Values estimated by a neural network for possibly hypothetical materials (not simulated directly).

| formula | symmetry | theory | magnetic energy difference ΔE = E_other − E_FM (lowest-energy other order) [meV per magnetic atom] |
|---|---|---|---|
| Sc₅Mn₂Pt₁₃Rh₄ | #218 | ML-r2SCAN | -7 |